Estimates, from a fitted model

For each compound: ML-estimated bandgap [eV]; ML-estimated shear modulus [GPa]; ML-estimated Debye temperature [K]; ML-estimated melting point [K]; ML-estimated coefficient of thermal conductivity [W m⁻¹ K⁻¹]
In$_{2}$Te$_{2.2}$Se$_{0.8}$: 1.11 12 161 1000 0.8
KAuSb0.05I4O11.95: 2.61 15 207 660 1.1
BiOBr$_{0.65}$I$_{0.35}$: 1.93 22 159 920 0.9
Rb$_{2}$BaTa$_{0.82}$Nb$_{1.18}$Se$_{11}$: 1.42 11 160 1000 0.51
Ag2 Ge1 S2 Se2 Sr1: 1.59 17 193 1100 0.50
B4 Ba2 Cd2 O10: 3.96 26 313 1400 2.4
Al4 Ba6 Bi14 O33: 2.76 32 259 1300 1.0
BaZr$_{0.91}$Y$_{0.09}$O$_{2.95}$: 4.94 90 524 2700 4.1
B3 Ge4 O16 Rb1 Sb2: 4.25 31 361 1100 1.8
Cs1 Er1 Ni1 S3 (space group Cmcm): 1.44 20 215 1600 1.2
Gd$_{0.8}$Sm$_{0.2}$ScO$_{3}$: 5.72 90 516 2400 2.3
La$_{0.5}$Bi$_{1.5}$S$_{3}$: 0.95 24 218 1300 0.64
GaAs$_{0.98}$P$_{0.02}$: 1.43 47 347 1400 22
Rb2MgGe3Se8 (space group P212121): 2.15 11 172 850 0.67
Bi1 Cs1 Se4 Sn1: 1.23 10 139 910 0.43
Dy1 Nd1 O8 V2: 3.53 47 398 2000 6.0